Machine-learning estimates for real and hypothetical materials (not calculations)

| Compound | Method | Remark | Result |
|---|---|---|---|
| K0.5Ag0.5NbO3–Ba0.5Sr0.5Zr0.25Ti0.75O3 heterointerface, (001) orientation, at the in-plane lattice constant of La0.5Bi0.5GaO3 | an ML model of a dielectric-dependent hybrid + SOC | this method failed a lab check | band offset CBM(Ba0.5Sr0.5Zr0.25Ti0.75O3) − CBM(K0.5Ag0.5NbO3) 0.54 eV |
| AgTaO3–Ba0.5Pb0.5SnO3 heterointerface, (001) orientation, at the in-plane lattice constant of NdGaO3 | an ML model of a dielectric-dependent hybrid + SOC | this method failed a lab check | band offset CBM(Ba0.5Pb0.5SnO3) − CBM(AgTaO3) -0.41 eV |
| SrTiO3–Sr0.5Ca0.5HfO3 heterointerface, (001) orientation, at the in-plane lattice constant of BaSn0.75Ge0.25O3 | an ML model of a dielectric-dependent hybrid + SOC | this method failed a lab check | band offset CBM(Sr0.5Ca0.5HfO3) − CBM(SrTiO3) 2.36 eV |
| AgNbO3–KTaO3 heterointerface, (001) orientation, at the in-plane lattice constant of LSAT | an ML model of a dielectric-dependent hybrid + SOC | this method failed a lab check | band offset CBM(KTaO3) − CBM(AgNbO3) 0.65 eV |
| β-Al1.5Ga0.5O3/β-Al0.25In0.25Ga1.5O3 on β-Al1.25In0.5Ga0.25O3(001) | an ML model of a dielectric-dependent hybrid + SOC | this method failed a lab check | band offset CBM(β-Al0.25In0.25Ga1.5O3) − CBM(β-Al1.5Ga0.5O3) -1.23 eV |
| Ca0.5Pb0.5Zr0.5Sn0.5O3/BaTiO3 on BaTiO3(001) | an ML model of a dielectric-dependent hybrid + SOC | this method failed a lab check | band offset CBM(BaTiO3) − CBM(Ca0.5Pb0.5Zr0.5Sn0.5O3) -1.90 eV |
| β-Al0.75In0.25GaO3–β-(Al0.75Ga0.25)2O3 heterointerface, (010) orientation, at the in-plane lattice constant of β-Ga2O3 | an ML model of a dielectric-dependent hybrid + SOC | this method failed a lab check | band offset CBM(β-Al1.5Ga0.5O3) − CBM(β-Al0.75In0.25GaO3) 0.95 eV |
| LaGa0.75Lu0.25O3–BiAl0.5Y0.5O3 heterointerface, (001) orientation, at the in-plane lattice constant of K0.5Ag0.5TaO3 | an ML model of a dielectric-dependent hybrid + SOC | this method failed a lab check | band offset CBM(BiAl0.5Y0.5O3) − CBM(LaGa0.75Lu0.25O3) -2.04 eV |
| Ba0.5Sr0.5Zr0.25Sn0.75O3–KSbO3 heterointerface, (001) orientation, at the in-plane lattice constant of Ba0.5Ca0.5TiO3 | an ML model of a dielectric-dependent hybrid + SOC | this method failed a lab check | band offset CBM(KSbO3) − CBM(Ba0.5Sr0.5Zr0.25Sn0.75O3) -3.78 eV |
| PbTiO3/BaHf0.25Ti0.75O3 on PrScO3(001) | an ML model of a dielectric-dependent hybrid + SOC | this method failed a lab check | band offset CBM(BaHf0.25Ti0.75O3) − CBM(PbTiO3) 0.03 eV |
| PbZr0.5Ge0.5O3–CaTiO3 heterointerface, (001) orientation, at the in-plane lattice constant of PbSn0.5Ti0.5O3 | an ML model of a dielectric-dependent hybrid + SOC | this method failed a lab check | band offset CBM(CaTiO3) − CBM(PbZr0.5Ge0.5O3) -0.39 eV |
| β-Ga2O3–β-(Al0.75In0.25)2O3 heterointerface, (−201) orientation, at the in-plane lattice constant of β-AlGaO3 | an ML model of a dielectric-dependent hybrid + SOC | this method failed a lab check | band offset CBM(β-Al1.5In0.5O3) − CBM(β-Ga2O3) 0.93 eV |
| K0.5Ag0.5NbO3–BaSnO3 heterointerface, (001) orientation, at the in-plane lattice constant of BaZrO3 | an ML model of a dielectric-dependent hybrid + SOC | this method failed a lab check | band offset CBM(BaSnO3) − CBM(K0.5Ag0.5NbO3) -0.40 eV |
| LaAl0.5Y0.5O3/KNbO3 on SrTiO3(001) | an ML model of a dielectric-dependent hybrid + SOC | this method failed a lab check | band offset CBM(KNbO3) − CBM(LaAl0.5Y0.5O3) -3.86 eV |
| AgTaO3–KTaO3 heterointerface, (001) orientation, at the in-plane lattice constant of PrYO3 | an ML model of a dielectric-dependent hybrid + SOC | this method failed a lab check | band offset CBM(KTaO3) − CBM(AgTaO3) -0.07 eV |
| LaLuO3/Ba0.5Sr0.5Zr0.75Sn0.25O3 on Ba0.5Sr0.5HfO3(001) | an ML model of a dielectric-dependent hybrid + SOC | this method failed a lab check | band offset CBM(Ba0.5Sr0.5Zr0.75Sn0.25O3) − CBM(LaLuO3) -1.52 eV |
| PbHfO3/PbHf0.5Ti0.5O3 on SrTiO3(001) | an ML model of a dielectric-dependent hybrid + SOC | this method failed a lab check | band offset CBM(PbHf0.5Ti0.5O3) − CBM(PbHfO3) 0.08 eV |
| β-Al0.5In0.25Ga1.25O3–β-AlIn0.5Ga0.5O3 heterointerface, (−201) orientation, at the in-plane lattice constant of β-AlGaO3 | an ML model of a dielectric-dependent hybrid + SOC | this method failed a lab check | band offset CBM(β-AlIn0.5Ga0.5O3) − CBM(β-Al0.5In0.25Ga1.25O3) -0.03 eV |
| β-Al0.75In0.25GaO3–β-Al0.75In0.5Ga0.75O3 heterointerface, (−201) orientation, at the in-plane lattice constant of β-Al0.5In0.5GaO3 | an ML model of a dielectric-dependent hybrid + SOC | this method failed a lab check | band offset CBM(β-Al0.75In0.5Ga0.75O3) − CBM(β-Al0.75In0.25GaO3) -0.18 eV |
| β-Al0.5In0.25Ga1.25O3–β-AlIn0.25Ga0.75O3 heterointerface, (010) orientation, at the in-plane lattice constant of β-Al0.75Ga1.25O3 | an ML model of a dielectric-dependent hybrid + SOC | this method failed a lab check | band offset CBM(β-AlIn0.25Ga0.75O3) − CBM(β-Al0.5In0.25Ga1.25O3) 0.41 eV |
| SrSnO3–Ba0.5Ca0.5ZrO3 heterointerface, (001) orientation, at the in-plane lattice constant of LaAlO3 | an ML model of a dielectric-dependent hybrid + SOC | this method failed a lab check | band offset CBM(Ba0.5Ca0.5ZrO3) − CBM(SrSnO3) 0.95 eV |
| BaHf0.25Ti0.75O3/KTa0.5Nb0.5O3 on LaScO3(001) | an ML model of a dielectric-dependent hybrid + SOC | this method failed a lab check | band offset CBM(KTa0.5Nb0.5O3) − CBM(BaHf0.25Ti0.75O3) -0.21 eV |
| Sr0.5Pb0.5Zr0.75Hf0.25O3–La0.5Bi0.5LuO3 heterointerface, (001) orientation, at the in-plane lattice constant of LaGa0.75Sc0.25O3 | an ML model of a dielectric-dependent hybrid + SOC | this method failed a lab check | band offset CBM(La0.5Bi0.5LuO3) − CBM(Sr0.5Pb0.5Zr0.75Hf0.25O3) -0.03 eV |
| BiAl0.25Sc0.75O3–KNbO3 heterointerface, (001) orientation, at the in-plane lattice constant of LaAl0.5Sc0.5O3 | an ML model of a dielectric-dependent hybrid + SOC | this method failed a lab check | band offset CBM(KNbO3) − CBM(BiAl0.25Sc0.75O3) -1.25 eV |
| SrSnO3–NaSbO3 heterointerface, (001) orientation, at the in-plane lattice constant of LaScO3 | an ML model of a dielectric-dependent hybrid + SOC | this method failed a lab check | band offset CBM(NaSbO3) − CBM(SrSnO3) -1.52 eV |
| KTaO3–Y0.5Bi0.5ScO3 heterointerface, (001) orientation, at the in-plane lattice constant of Ca0.5Pb0.5SnO3 | an ML model of a dielectric-dependent hybrid + SOC | this method failed a lab check | band offset CBM(Y0.5Bi0.5ScO3) − CBM(KTaO3) 1.31 eV |
| β-Ga2O3–β-(In0.25Ga0.75)2O3 heterointerface, (010) orientation, at the in-plane lattice constant of β-AlGaO3 | an ML model of a dielectric-dependent hybrid + SOC | this method failed a lab check | band offset CBM(β-In0.5Ga1.5O3) − CBM(β-Ga2O3) -0.59 eV |
| NaNbO3–LaScO3 heterointerface, (001) orientation, at the in-plane lattice constant of AgNbO3 | an ML model of a dielectric-dependent hybrid + SOC | this method failed a lab check | band offset CBM(LaScO3) − CBM(NaNbO3) 2.98 eV |
| β-AlGaO3–β-AlIn0.5Ga0.5O3 heterointerface, (001) orientation, at the in-plane lattice constant of β-Al1.5Ga0.5O3 | an ML model of a dielectric-dependent hybrid + SOC | this method failed a lab check | band offset CBM(β-AlIn0.5Ga0.5O3) − CBM(β-AlGaO3) -1.02 eV |
| SnPdO3–AgTaO3 heterointerface, (001) orientation, at the in-plane lattice constant of SrTiO3 | an ML model of a dielectric-dependent hybrid + SOC | this method failed a lab check | band offset CBM(AgTaO3) − CBM(SnPdO3) 0.21 eV |
| KSbO3–Sr0.5Ca0.5ZrO3 heterointerface, (001) orientation, at the in-plane lattice constant of BaTiO3 | an ML model of a dielectric-dependent hybrid + SOC | this method failed a lab check | band offset CBM(Sr0.5Ca0.5ZrO3) − CBM(KSbO3) 3.95 eV |
| BiScO3/KNbO3 on BaTiO3(001) | an ML model of a dielectric-dependent hybrid + SOC | this method failed a lab check | band offset CBM(KNbO3) − CBM(BiScO3) -1.28 eV |